Task: estimate the ML-r²SCAN+rVV10 with HSE06 band edges result for Pmmm KAuO2(011) on I41/a SrAu2O4(110).
Answer: valence band offset ΔE_v (positive if lower in SrAu₂O₄) -0.17 eV

Q: What does ML-r2SCAN give for neutral v_F in Cd₂MgRb₃F₉ (P-3m1, #164) (F-rich)?
A: The formation energy is 5.40 eV.

Task: estimate the ML model of the study of adsorption in HSE06+D4 (starting from r²SCAN's structures) result for a (010)-oriented surface of Sc₂TiGe (Immm, #71).
Answer: E_ads of OH (HSE06+D4) -2.70 eV

Q: What does ML-r²SCAN with HSE06 band edges give for In_Zn in ordered ZnSe₀.₈₇₅S₀.₁₂₅ (F-43m, #216) (remark: further charges may be stable)?
A: The trap level E_t − E_v (0/+1) is 2.41 eV.